Neural-network predictions for real and hypothetical materials.

BaGaSb [Imm2] by ML-r²SCAN => estimated VBM–CBM gap 0.00 eV
Sn(100)/YF3(111) stack by ML-r2SCAN+rVV10 (remark: this method failed a lab check) => interface separation energy 0.35 J/m2